# Estimates from a network trained on simulations for materials that may not exist

According to ML-r2SCAN+rVV10, an orthorhombic CaSO4(100)/rhombohedral NaNO3(0001) stack (remark: this method failed a lab check) has an ideal work of separation (W_sep) of 0.5 J m⁻².
According to ML-RPBE, the (331) surface of ZrPd4In (F-43m) has an adsorption energy of atomic hydrogen at the GGA-RPBE level of -0.4 eV.
At the ML-r2SCAN+rVV10 level, CuInFBr3 (P1) shows an effective hole mass of 6 m0.
According to ML-r²SCAN, Fe in dilute solid solution in fcc Ni has an impurity solution energy relative to its pure element of -0.2 eV.
According to ML-r2SCAN+rVV10, HfSiS/single-layer α-In2Se3 (octahedral In down) has an unrelaxed work of separation W_sep of 0.3 J m⁻².
At the ML-HSE06+SOC level, the AlxGa1−xAs (x = 0.4375)/InxAl1−xP (x = 0.9375) interface, strained to InP (110) (remark: this method failed a lab check) shows a CBO (In0.9375Al0.0625P − Al0.4375Ga0.5625As) of -0.1 eV.
According to ML-r2SCAN with HSE06 band edges, InAlP2(001) contacted by Zr3Au (remark: this method failed a lab check) has an electron injection barrier of 0.9 eV.
At the ML model of a dielectric-dependent hybrid+SOC level, the PbSnxTi1−xO3 (x = 0.25)/NaSbO3 interface, strained to SrTiO3 (001) (remark: this method failed a lab check) shows a VBO (PbSn0.25Ti0.75O3 − NaSbO3) of 1.9 eV.
At the ML-r²SCAN level, the (001) surface of Ni6Zn2N (P21/c) shows a work function Φ of 4.8 eV.
At the ML-r2SCAN+U level, Ca4Mn3CrGe4O20 (Pbca, #61) shows a K0 of 125 GPa.
At the ML-r²SCAN level, a neutral oxygen vacancy (VO) in potassium molybdenum oxide K24Mo8O33 (Amm2, #38) (O-rich conditions) shows an E_form of 4.2 eV.
According to ML-r²SCAN, BeAl8Sb2Te3P6 (Cc, #9) has an estimated bandgap energy of 1.2 eV.